Surrogate-model predictions

ML-HSE06 predicts that the P_Hf-P_O complex in monoclinic HfO2 has a binding energy, neutral complex from neutral partners of 4.12 eV.

ML-predicted HSE06 gives a nearest-neighbor pair of W on the Si site and Ag substituting for Si in 3C-SiC a binding energy with the Fermi level at the conduction band's bottom of 1.51 eV.

ML-HSE06 predicts that a complex of a Be_Al substitution and Si at an O site in alpha-Al2O3 (space group R-3c) has a binding energy (positive if they attract) (Be_Al(-1) + Si_O(-1) → Be_Al–Si_O(-2)) of 0.01 eV.

ML-HSE06 predicts that a complex of O substituting for Si and an extra, interstitial Li atom in α-quartz SiO2 (space group P3221) has a binding energy (Fermi level at mid-gap) of 1.82 eV.

ML-estimated HSE06 gives C on the As sublattice directly beside one Cl atom in an interstitial position in zinc-blende GaAs a E_B (neutral) of 1.62 eV.

ML-estimated HSE06 gives a nearest-neighbor pair of a H interstitial and a P_Hf substitution in Hf0.5Zr0.5O2 in hafnia's polar orthorhombic form, with Hf and Zr in alternate (001) planes a pair binding energy for a Fermi level at mid-gap of 0.57 eV.

ML-estimated HSE06 gives Na on Ga's site next to Se on N's site in wurtzite GaN (space group P63mc) a complex binding energy with E_F at the valence band's top of 0.78 eV.